Estimates, from a fitted model

For each compound: ML-estimated room-temperature thermal conductivity [W/m·K]; ML-estimated modulus of compression [GPa]
CuSbS0.5O1.5: 1.17, 65
Cu3Ga7BrO13: 4.62, 159
Eu3Ta2Fe6O18: 3.24, 168
NaYSn2O6: 3.77, 159
Tb0.2Ho1.8O4Sr: 1.83, 124
C3ClO3: 2.97, 10.5
Al3Cd6In3Sb6P4: 2.20, 53
LaGe6Sb9: 6.9, 52
ZrB (zirconium monoboride): 41.2, 175
Sc0.5Yb1.5Ge2O7: 3.45, 151
NaYBAs1.4P0.6HO9: 2.10, 79
BaGa2SiSe6 [R3]: 0.65, 39.1
AlSiSe3: 2.49, 38.9
SbBr2OF: 0.98, 15.7
MgGeP2 (magnesium germanium phosphide): 21.5, 71
Ca0.908Be0.1Mg0.984Fe0.005Mn0.003C2O6: 5.4, 99